Estimates, from a fitted model

For each compound: ML-estimated a-axis lattice constant [ångströms]; ML-estimated enthalpy of formation [eV/atom]; ML-estimated Debye characteristic temperature [kelvins]
Pd0.53Mn1.47Si (palladium manganese silicide) (space group P-62m, no. 189) | 6.12 -0.40 419
KLaHfO4 (potassium lanthanum hafnium oxide) (space group P4/nmm, no. 129) | 4.12 -3.4 387
CeIrAs3 (cerium iridium arsenide) (space group I4mm, no. 107) | 6.4 -0.9 277
K2Ag4Sr2O5 (potassium silver strontium oxide) (space group P42/mnm, no. 136) | 6.28 -1.4 241
YbGeAu2 (space group Fm-3m, no. 225) | 6.7 -0.60 146
Pb0.35Sn0.35In0.285Zn0.015Te (space group Fm-3m, no. 225) | 6.6 -0.35 171
DyGe4Pd6 (space group P-6m2) | 7.6 -0.68 253
Cs3YV2O8 (cesium yttrium vanadium oxide) (space group P-3m1, no. 164) | 6.07 -2.8 276
BaZnIn2S5 (barium zinc indium sulfide) (space group I4/mcm, no. 140) | 8.4 -1.2 249
Y2SnBr2 (space group R-3m) | 4.38 -1.6 206
CaCo1.78Fe0.22As2 (space group I4/mmm) | 3.99 -0.61 270
GdAuI (gadolinium gold iodide) (space group P-3m1, no. 164) | 4.59 -1.1 144
MnCo2Sn0.53Sb0.47 (space group Fm-3m) | 5.87 -0.19 369
intermetallic Y0.9Ho0.1MgGa (space group P-62m, no. 189) | 8.0 -0.54 366
Zr3Al2NiN (space group Fd-3m) | 10.9 -1.0 463
intermetallic Ca1.12Tb2.88Bi3 (space group I-43d, no. 220) | 9.0 -1.0 183